Properties predicted by machine learning for possibly hypothetical materials (not calculations).

At the ML-DFT-r2SCAN level, CoHfMnTh in F-43m, #216 shows a cohesive energy of 5.09 eV/atom.
At the ML-DFT-r2SCAN level, CuGe4Pt2 in R-3m, #166 shows a cohesive energy of 4.59 eV/atom.
At the ML-r2SCAN+rVV10 level, AgCs2S8U3 in R3m, #160 shows a cohesive energy of 4.89 eV/atom.
At the ML-DFT-r2SCAN level, NaSb5S8 in I-4 shows a cohesive energy of 3.08 eV/atom.
At the ML-DFT-r2SCAN level, Mo4V5Zn in P4/mmm, #123 shows a cohesive energy of 4.81 eV/atom.
At the ML-DFT-r2SCAN level, Zr3Sc9GaGe6Ir in P4/mmm shows a cohesive energy of 5.21 eV/atom.
According to ML-DFT-r2SCAN, PbHfGeO5 in C2/c has a cohesive energy of 5.85 eV/atom.
According to ML-DFT-r2SCAN, BaRh2SnAs in I4mm has a cohesive energy of 4.62 eV/atom.
According to ML-r2SCAN+rVV10, Ca3GeSe3S in Pmn21 has a cohesive energy of 4.58 eV/atom.
At the ML-DFT-r2SCAN level, AlCo4N in F-43m, #216 shows a cohesive energy of 4.64 eV/atom.
At the ML-DFT-r2SCAN level, Mo3Ni2Si3 in Ibam, #72 shows a cohesive energy of 5.50 eV/atom.
At the ML-DFT-r2SCAN level, AlCu5 in P-62m, #189 shows a cohesive energy of 3.95 eV/atom.
At the ML-DFT-r2SCAN level, Cr4SiSe8 in F-43m shows a cohesive energy of 3.71 eV/atom.
At the ML-DFT-r2SCAN level, CdSn in Fm-3m, #225 shows a cohesive energy of 2.03 eV/atom.
At the ML-DFT-r2SCAN level, Hf3Pd5CoPb in C2/m shows a cohesive energy of 5.35 eV/atom.
At the ML-DFT-r2SCAN level, CuPt4Zn in F-43m, #216 shows a cohesive energy of 4.89 eV/atom.